Estimates for ideal, clean interfaces

When Pm-3m YB6(110) on P63/mmc Pt2Si3(10-10) is calculated with surrogate r2SCAN+rVV10, the work of separation per unit area is 2.24 J/m2.
We ran surrogate r2SCAN+rVV10 on P4/mmm CuAu(001) on Cmmm Nb5B6(010) and found that its work of separation per unit area is 4.21 J/m2.
We ran surrogate r2SCAN+rVV10 on cubic HfN(100)/cubic NbRuSb(100) (remark: this method failed a lab check: work of separation) and found that its work of separation per unit area is 2.79 J/m2.
When Os(0001) on NaF(001) (rock salt structure) is calculated with surrogate r2SCAN+rVV10 (remark: this method failed a lab check: a work of adhesion's change between two substrates), the interface separation energy is 0.48 J/m2.
We ran surrogate r2SCAN+rVV10 on tetragonal SrGa₄(112)/cubic SrPd₂(100) and found that its work of separation per unit area is 2.14 J/m2.
When hexagonal MoSe₂(0001)/tetragonal K₂HgO₂(001) is calculated with surrogate r2SCAN+rVV10, the work of separation per unit area is 0.25 J/m2.
We ran surrogate r2SCAN+rVV10 on K(110) on YOF(0001) (remark: this method failed a lab check: a work of adhesion's change between two substrates) and found that its interface separation energy is 0.42 J/m2.
When hexagonal LaCu₂(101̄1)/hexagonal Nb₄AlC₃(0001) is calculated with surrogate r2SCAN+rVV10, the work of separation per unit area is 3.04 J/m2.